Properties predicted by machine learning for known or invented materials

Sc$_{0.44}$Si$_{0.37}$Al$_{0.1}$La$_{0.09}$O$_{1.01}$N$_{0.45}$ glass was studied in an ML model of a learned potential, where its mass per unit volume equals 3.69 g/cc.
amorphous Si8Ge8Sb8Te22S54 was studied in an ML model of a learned potential, where its mass per unit volume equals 3.38 g/cc.